Values estimated by a neural network for real and hypothetical materials

ML-r²SCAN gives MgGa2SiP4 (I-42m, #121) an ion-clamped dielectric constant (r²SCAN) of 8.6.